Predictions of a model fitted to DFT (not first-principles results)

CrSeI (Pmmn) was studied in ML-r2SCAN+rVV10, where its predicted band gap equals 0.40 eV.
Within ML-r2SCAN+rVV10, KAcSiS4 (P21/m, monoclinic) is found to have a predicted band gap of 3.29 eV.
LaRh2Al5 (Immm, orthorhombic) was studied in ML-DFT (r2SCAN), where its predicted band gap equals 0.00 eV.
Within ML-DFT (r2SCAN), SrZr4Sc2InS11 (P2/m) is found to have a predicted band gap of 0.00 eV.
Sr2Ir3AgSb4 (P312) was studied in ML-DFT (r2SCAN), where its predicted band gap equals 0.00 eV.
aluminum monosulfide (AlS) (P63/mmc, hexagonal) was studied in ML-rev-vdW-DF2, where its predicted band gap equals 1.30 eV.
Within ML-r2SCAN+U+rVV10, Na6MnBr6Cl2 (Fm-3m, cubic) is found to have a predicted band gap of 4.48 eV.
Ni5PtAl4 (Immm, orthorhombic) was studied in ML-DFT (r2SCAN), where its predicted band gap equals 0.00 eV.
Within ML-r2SCAN+rVV10, Rb2Pt2S3 (C2/c, monoclinic) is found to have a predicted band gap of 1.49 eV.
Within ML-DFT (r2SCAN), Ba3Ni9Sn2 (Immm) is found to have a predicted band gap of 0.00 eV.
Within ML-DFT (r2SCAN), Ta3C2As2 (R-3m, rhombohedral) is found to have a predicted band gap of 0.00 eV.
HfZrGa2Si3Ir2 (P1, triclinic) was studied in ML-DFT (r2SCAN), where its predicted band gap equals 0.00 eV.
Within ML-DFT (r2SCAN), AgPt2In2 (Pmmn, orthorhombic) is found to have a predicted band gap of 0.00 eV.
Ca5VP4 (Cm, monoclinic) was studied in ML-DFT (r2SCAN), where its predicted band gap equals 0.23 eV.
Within ML-r2SCAN+rVV10, K6NbP4 (P63mc, hexagonal) is found to have a predicted band gap of 0.00 eV.
Within ML-DFT (r2SCAN), Gd4InGaO6 (P-3, trigonal) is found to have a predicted band gap of 0.00 eV.